Estimated by a model fitted to DFT

ML-HSE06 predicts that Ga_{N}-Fe_{i} in β-silicon nitride (remark: shallow levels aren't counted) has a transition level above valence band (+3/+2) of 0.2 eV.

surrogate HSE06 predicts that Si_{Zn}-Cr_{i} in zinc selenide (remark: shallow levels aren't counted) has a transition level above valence band (+2/0) of 1.82 eV.

ML-estimated HSE06 predicts that Cl_{N}-Fe_{B} in hexagonal boron nitride (remark: shallow levels aren't counted) has a transition level above valence band (0/-1) of 4.83 eV.

surrogate HSE06 predicts that Ga_{Si}-Se_{C} in 4H-silicon carbide (remark: shallow levels aren't counted) has a transition level above valence band (+1/0) of 2.94 eV.

ML-predicted HSE06 gives Mn_{Hf}-Cr_{i} in monoclinic hafnia (P21/c) (remark: shallow levels aren't counted) a transition level above valence band (+1/0) of 2.91 eV.

surrogate HSE06 predicts that Ge_{Al}-F_{i} in θ-aluminum oxide (C2/m) (remark: shallow levels aren't counted) has a transition level above valence band (+1/0) of 0.75 eV.

ML-estimated HSE06 predicts that S on O's site next to interstitial F in cubic Y2O3 (Ia-3) (remark: shallow levels aren't counted) has a transition level above valence band (+2/+1) of 1.32 eV.

ML-predicted HSE06 predicts that W on Zn's site next to interstitial F in ZnTe (F-43m) (remark: shallow levels aren't counted) has a transition level above valence band (+1/0) of 0.85 eV.

ML-predicted HSE06 gives interstitial H next to interstitial vanadium (V, which isn't a vacancy) in cubic BAs (F-43m) (remark: shallow levels aren't counted) a transition level above valence band (+1/0) of 0.25 eV.

ML-estimated HSE06 gives Nb on La's site next to P on O's site in rhombohedral LaAlO3 (R-3c) (remark: shallow levels aren't counted) a transition level above valence band (+3/+1) of 2.05 eV.

ML-predicted HSE06 predicts that Sc_{Ti}-Mn_{i} in antiferrodistortive STO (remark: shallow levels aren't counted) has a transition level above valence band (+3/+2) of 1.18 eV.

ML-estimated HSE06 predicts that Cu_{i}-Mn_{i} in germanium (remark: shallow levels aren't counted) has a transition level above valence band (+2/+1) of 0.35 eV.